- BaSr2Ge3O9(01-1) in P-1, triclinic, from the bulk band edges: ML-DFT-HSE06 ionization potential 7.41 eV
- bcc molybdenum, dilute Ba impurity: ML-DFT-r2SCAN heat of solution from its element 6.23 eV
- NaLiTe(100) in P4/nmm, tetragonal: ML-r²SCAN+rVV10 surface energy 0.47 J/m²
- Sb4P3Te(001) in Pm, monoclinic: ML-r²SCAN+rVV10 surface energy 0.27 J/m²
- Sb(0001) coating on WO3(001): ML-r²SCAN+rVV10 (remark: this method failed a lab check) work of separation 0.39 J/m²
- NaCl(110)/Ag2BaSnS4(100) heterojunction: ML-r²SCAN+rVV10 with HSE06 band edges valence offset (film less substrate) -3.35 eV
- Ga2Al2Sn(001) in I4/mmm, tetragonal: ML-DFT-r2SCAN work function 4.39 eV
- Si2Se3 in P-3, trigonal: ML-DFT-HSE06 predicted band gap 2.95 eV